# Estimates from a network trained on simulations

[ML-HSE06 hybrid DFT] C4H17B11 (P21/m): estimated electronic band gap = 4.87 eV
[ML-r2SCAN meta-GGA] PdZrZn4 (F-43m): ΔHf = -0.41 eV atom⁻¹
[ML-HSE06 hybrid DFT] CdMnGa4S8(110) surface (P-4), from the bulk band edges: E_vac − E_VBM = 7.29 eV
[ML-r²SCAN with HSE06 band edges] yttrium/O-terminated diamond(111) (remark: this method failed a lab check): φBn = 4.29 eV
[ML-r2SCAN meta-GGA] PdAg (Pm-3m): resistivity ρ at 300 K = 2.91 μΩ cm
[ML-r²SCAN and r²SCAN+rVV10] strontium chloride (P-62m): static relative permittivity = 10.3
[ML-r2SCAN meta-GGA] OsPt/a-HfO2 interface (remark: a learned potential made the glass): rigid work of separation = 1.75 J/m2
[ML-r²SCAN+rVV10] strontium cyanamide (01-12)/silicon(100) interface, coincidence cell 3 (remark: this method failed a lab check): interface separation energy = 1.01 J/m2
[ML-r2SCAN meta-GGA] Ba2InSn2 (C2/m), (100) surface: surface energy σ = 0.46 J/m2
[an ML model of a dielectric-dependent hybrid + spin-orbit coupling] KNb0.25Sb0.75O3/LaGa0.75In0.25O3 on PrScO3(001) (remark: this method failed a lab check): valence band step from LaGa0.75In0.25O3 to KNb0.25Sb0.75O3 = -0.32 eV
[ML-DFT (PBEsol)] Zr3TiN5(111) surface (C2/m): WF = 3.14 eV
[ML-HSE06 + spin-orbit coupling] In0.5Al0.0625Ga0.4375As/In0.75Al0.0625Ga0.1875As heterojunction, coherently strained to (001)-oriented AlAs (remark: this method failed a lab check): conduction band step from In0.5Al0.0625Ga0.4375As to In0.75Al0.0625Ga0.1875As = -0.16 eV
[ML-r2SCAN meta-GGA] Mg4TiRh5 (P4/mmm): intraband plasma frequency = 5.12 eV
[ML-r²SCAN+rVV10 with HSE06 band edges] MgSe2(110) on top of copper gallium diselenide (110): valence band step from CuGaSe2 to MgSe2 = -0.65 eV
[an ML model of a dielectric-dependent hybrid + spin-orbit coupling] β-Al0.25In0.25Ga1.5O3/β-(Al0.75In0.25)2O3 heterojunction, coherently strained to (−201)-oriented β-Ga2O3 (remark: this method failed a lab check): conduction band step from β-Al0.25In0.25Ga1.5O3 to β-Al1.5In0.5O3 = 0.89 eV
[ML-r2SCAN meta-GGA] Ti3Hf/a-Al2O3 interface, interfacial oxygen 7 nm⁻² (remark: a learned potential made the glass): rigid work of separation = 2.46 J/m2
[ML-r2SCAN meta-GGA] CsNa2PSe4 (I-42m) (remark: without LO-TO splitting): maximum zone-center phonon frequency (no LO-TO splitting) = 396 cm⁻¹
[ML-HSE06 hybrid DFT] a-Al0.59Si0.36La0.05O1.222N0.305 (remark: a learned potential made the glass): estimated band gap (tail states included) = 4.48 eV
[ML-r2SCAN meta-GGA] ScCuS2 (Pnma): static relative permittivity = 17.8
[ML-r2SCAN meta-GGA] a-Si0.85Hf0.15O1.634N0.244 (remark: a learned potential made the glass): static k value = 5.65
[ML-HSE06 hybrid DFT] Ca3GeO (Pm-3m), Dy on the Ca site (DyCa) (remark: further charges may be stable; 4f levels left out): (+/0) level relative to the valence band maximum = 0.43 eV
[ML-r2SCAN meta-GGA] Ni43Mo38Ta19 metallic glass (remark: a learned potential made the glass): energy of formation = 0.07 eV atom⁻¹
[ML-r²SCAN+D3] amorphous As35Ge20Te18Se27 (remark: a learned potential made the glass): estimated band gap excluding tail states = 1.27 eV
[ML-r²SCAN+rVV10 with HSE06 band edges] 1L tin monoxide contacted by vanadium ditelluride (remark: this method failed a lab check): φBn = 2.52 eV